ML estimates (not calculations)

[ML-r2SCAN+rVV10 with HSE06 band edges] Mo(110) on KCl(001) (rock salt structure): electron barrier = 2.0 eV